{"formula": "a-In0.7Nb0.3O1.45/GaN interface", "xc": "ML-r2SCAN with hybrid band edges", "remark": "a learned potential made the glass; this method failed a lab check", "CBO (In0.7Nb0.3O1.45 relative to GaN) [eV]": -0.69}
{"formula": "AgCuS(010) (Cmcm)/Mg4Ta2O9(0001) (P-3c1) stack", "xc": "ML-r2SCAN+rVV10 with HSE06 band edges", "valence band discontinuity ΔEv (positive if higher in AgCuS) [eV]": 0.32}